Within ML-r2SCAN shifted to the HSE06 gap, Ag2Ge2O7 [C2/c, no. 15] is found to have an onset of direct absorption at 10 per μm of 2.45 eV.
Within ML-r2SCAN+rVV10 shifted to the HSE06 gap, Tl2RbBr3Cl [Amm2] is found to have an onset of direct absorption at 10 per μm of 1.64 eV.
Within ML-r2SCAN shifted to the HSE06 gap, CaCr2O7 [C2/c, no. 15] is found to have an onset of direct absorption at 10 per μm of 4.22 eV.
Within ML-r2SCAN shifted to the HSE06 gap, alpha-SrGe(PO4)2 is found to have an onset of direct absorption at 10 per μm of 7.80 eV.